{"formula": "V3Pd on Si(001), with segregated Hf", "xc": "ML-r2SCAN with HSE06 band edges", "remark": "this method failed a lab check", "electron barrier height [eV]": 0.40}
{"formula": "BeAu/diamond(100)", "xc": "ML-r2SCAN with HSE06 band edges", "remark": "this method failed a lab check", "electron barrier height [eV]": 4.66}